The following values are all machine-learning estimates of the named functional's results, rather than calculations or measurements. Some random noise has been added.

Note on a single tantalum interstitial at the plane of contact between yttrium and germanium(111) (remark: an idealized interface): best-site segregation energy (interface minus semiconductor interior) with ML-estimated r²SCAN is -2.1 eV.
If you need the bulk-to-interface transfer energy (dopant energy at the best interface site minus that in the semiconductor) for the phosphorus-on-Ge substitution at the lanthanum monosilicide/germanium(110) interface (remark: an idealized interface), ML-estimated r²SCAN gives -1.2 eV.
For a system consisting of the S_i defect at the buried interface of niobium-covered silicon(001) (remark: an idealized interface), the ML-estimated r²SCAN interface segregation energy (referenced to the dopant inside the semiconductor, negative if the best interface site attracts it) is -1.7 eV.
Turning to an interface between strontium (fcc) and silicon(110) containing interstitial nickel (remark: an idealized interface), the ML-estimated r²SCAN interfacial segregation energy (energy at the preferred interface site, taking the semiconductor interior as zero) amounts to -1.8 eV.
We consider the niobium (bcc)/silicon(110) heterointerface hosting the S_i defect (remark: an idealized interface), for which the ML-estimated r²SCAN segregation energy (dopant energy at the best interface site minus that inside the semiconductor) is -1.75 eV.
Our ML-estimated r²SCAN estimate of the energy of segregation (dopant at the optimal interface site minus dopant in the semiconductor) for indium substituting for Si at the boundary between SiGe(110) and a film of niobium carbide (remark: an idealized interface) is about -0.99 eV.
According to ML-estimated r²SCAN, the interface segregation energy (referenced to the dopant inside the semiconductor, negative if the best interface site attracts it) for the Pt_i defect at the interface of silicon(001) with an overlayer of TiIr$_{3}$ (remark: an idealized interface) equals about -1.6 eV.
The ML-estimated r²SCAN result for the segregation energy (best interface site versus semiconductor bulk, negative values favour pile-up) of one copper atom in an interstitial position at an interface site in the titanium aluminide (L10)/SiGe(001) stack (remark: an idealized interface) is -2.95 eV.
The value we adopt for the ML-estimated r²SCAN interface segregation energy (referenced to the dopant inside the semiconductor, negative if the best interface site attracts it) of TiPdGe on silicon(001) with interstitial scandium at the interface (remark: an idealized interface) is -2.52 eV.
For the segregation energy (energy change on moving the dopant from inside the semiconductor to its most stable interface site) of the C_i defect sitting between the LaIr$_{2}$ film and the germanium(001) surface (remark: an idealized interface), ML-estimated r²SCAN yields -4.0 eV.
